Output of a DFT surrogate for possibly hypothetical materials.

Q: What does ML-r²SCAN give for Ca<sub>10</sub>Co<sub>2</sub>PtRh<sub>7</sub> [Pmmn, orthorhombic]?
A: The C<sub>11</sub> is 103 GPa.